crystal, symmetry, theory, interband imaginary permittivity ε″ at 0.5 eV
Sc4AuSi3, Pmm2, ML-r²SCAN, 51
niobium gold nitride Nb3AuN, Cmcm, ML-r²SCAN, 68
intermetallic Mg2Ti, C2/m, ML-r²SCAN, 64
Sr14Zn32Ni7Au26, P-4m2, ML-r²SCAN, 104
intermetallic NbMn2, Fd-3m, ML-r²SCAN, 81
tantalum niobium germanide Ta2NbGe2, P4/mbm, ML-r²SCAN, 69
silver selenide Ag3Se8, R-3, ML-r²SCAN, 36.8
intermetallic AgAu2, R-3c, ML-r²SCAN, 42.7
lanthanum rhodium silicide La2Rh9Si, Cmmm, ML-r²SCAN, 112
Ca2WPdN, P4/mmm, ML-r²SCAN, 24.3
Ba2CoZn, P4/mmm, ML-r²SCAN, 37.0
Ca3ZnIn6Ga2Sn3, P4bm, ML-r²SCAN, 63
BaCaGaSn2, P6/mmm, ML-r²SCAN, 18.2
intermetallic Mg3RhPt2Zn3, P-62m, ML-r²SCAN, 71
intermetallic SrIn6Sn5, Immm, ML-r²SCAN, 180
Hf7Mg2N8, Cmmm, ML-r²SCAN, 68